# Approximate values from a learned model for known or invented materials

[ML-r2SCAN and r2SCAN+rVV10] TlTaI6 [P1]: electronic permittivity = 6.78